Values estimated by a neural network for materials that may not exist.

Formula  Symmetry  Functional  High-frequency relative permittivity
Cs3Li2MgPSeS  P21/m  ML-r2SCAN and r2SCAN+rVV10  4.45
AgPdSbS3  P212121  ML-HSE06+D3  9.9